crystal  space group  theory  E_coh per atom [eV/atom]
TiV₃N₂C₂  P3m1  ML-r²SCAN  6.50
AgBe6Au11O24  Cm  ML-r2SCAN+rVV10  4.16
Zr6NbZn  Fmmm  ML-r²SCAN  5.25
intermetallic Th₇Pd₈  Fm3̄m  ML-r²SCAN  5.75
Sr2O(O2)  Pbca  ML-r2SCAN+rVV10  4.96
Sr₆Sb₃O₂  I4/mmm  ML-r2SCAN+rVV10  4.23
zirconium copper zinc silicide (ZrCu₂ZnSi)  P4/nmm  ML-r²SCAN  4.32
HfNbIr2  P4/mmm  ML-r²SCAN  7.57